Estimated by a model fitted to DFT

- Fm-3m Cu(111) on I4/mmm SrGa4(103): surrogate r2SCAN+rVV10 separation work 2.19 J/m^2
- film of cubic CoSi(100) on α-Al(100): surrogate r2SCAN+rVV10 separation work 2.78 J/m^2
- film of α-Ta(110) on hexagonal Ta2GaC(0001): surrogate r2SCAN+rVV10 separation work 5.75 J/m^2
- film of tetragonal Mo2N(001) on cubic LaSe(100): surrogate r2SCAN+rVV10 separation work 1.89 J/m^2
- film of orthorhombic VB(010) on tetragonal Nd2O2Te(103): surrogate r2SCAN+rVV10 (remark: this method failed a lab check: work of separation) separation work 1.97 J/m^2
- film of face-centered cubic Pb(111) on CsCl-type HoRh(111): surrogate r2SCAN+rVV10 separation work 2.18 J/m^2
- Pm-3m Mg3NF3(100) on P63/mmc MnTe(10-10): surrogate r2SCAN+rVV10 separation work 0.37 J/m^2
- P21/m TaSe3(001) on Fm-3m Xe(110): surrogate r2SCAN+rVV10 (remark: this method failed a lab check: work of separation) separation work 0.16 J/m^2
- CoAl(110) on AlF3(11−20) (rhombohedral trifluoride structure): surrogate r2SCAN+rVV10 (remark: this method failed a lab check: a work of adhesion's change between two substrates) ideal work of separation (W_sep) 0.46 J/m^2
- SiC(11−20) (4H structure) covered by Cu(111): surrogate r2SCAN+rVV10 (remark: this method failed its lab check) ideal work of separation (W_sep) 2.67 J/m^2
- film of cubic MnO(100) on tetragonal Ba2HfS4(001): surrogate r2SCAN+rVV10 separation work 0.69 J/m^2
- LaScO3(010) (orthorhombic perovskite structure) covered by Na(110): surrogate r2SCAN+rVV10 (remark: this method failed a lab check: a work of adhesion's change between two substrates) ideal work of separation (W_sep) 1.08 J/m^2
- P4/mmm FeNi(001) on Fm-3m LaH2(111): surrogate r2SCAN+rVV10 separation work 1.89 J/m^2
- Pmmn Cu3Al(001) on Fd-3m LaRh2(110): surrogate r2SCAN+rVV10 separation work 3.03 J/m^2
- film of cubic TbNiSb(110) on cubic Cs2GeF6(110): surrogate r2SCAN+rVV10 separation work 0.83 J/m^2
- film of hexagonal V2AlC(0001) on tetragonal CoSn2(101): surrogate r2SCAN+rVV10 separation work 3.5 J/m^2
- film of β-Co(100) on cubic perovskite KMgH3(110): surrogate r2SCAN+rVV10 (remark: this method failed a lab check: work of separation) separation work 1.56 J/m^2
- I-4 Ti3Ge(110) on Pnma Ni2Si(001): surrogate r2SCAN+rVV10 separation work 3.9 J/m^2
- film of α-Ga(111) on tetragonal CoPt(100): surrogate r2SCAN+rVV10 separation work 3.78 J/m^2
- film of SiO2(110) [I-42d] on tetragonal K2HgO2(110): surrogate r2SCAN+rVV10 separation work 1.3 J/m^2
- Cu3Au(111) on TiC(110) (rock salt structure): surrogate r2SCAN+rVV10 (remark: this method has passed no lab check, and failed one on pairs that react) ideal work of separation (W_sep) 3.63 J/m^2
- film of tetragonal FePt(001) on body-centered cubic K(110): surrogate r2SCAN+rVV10 separation work 1.33 J/m^2
- film of Nowotny–Juza LiZnP(110) on orthorhombic RuP2(101): surrogate r2SCAN+rVV10 separation work 1.48 J/m^2
- film of tetragonal FePt(001) on orthorhombic Rb2Se3(010): surrogate r2SCAN+rVV10 (remark: this method failed a lab check: work of separation) separation work 1.86 J/m^2